compound; functional; remark; WF_eff [eV]
amorphous zirconia covered by platinum manganese, with 2 O/nm² at the interface; ML-r²SCAN; "a learned potential made the glass; this method failed a lab check"; 4.75
amorphous silica covered by Pt3Tc; ML-r²SCAN; "a learned potential made the glass; this method failed a lab check"; 4.96
amorphous silica covered by PdLa; ML-r²SCAN; "a learned potential made the glass; this method failed a lab check"; 3.08
amorphous alumina covered by iron monoaluminide; ML-r²SCAN; "a learned potential made the glass; this method failed a lab check"; 3.68
amorphous alumina covered by Cr3Ti; ML-r²SCAN; "a learned potential made the glass; this method failed a lab check"; 3.87
largely disordered BaRe on amorphous HfO2 with 7 O/nm² between them; ML-r²SCAN; "a learned potential made the glass; this method failed a lab check"; 3.27
amorphous zirconia covered by crystalline HfWC2; ML-r²SCAN; "a learned potential made the glass; this method failed a lab check"; 3.90
ReRh on amorphous ZrO2 with 7 O/nm² between them; ML-r²SCAN; "a learned potential made the glass; this method failed a lab check"; 5.40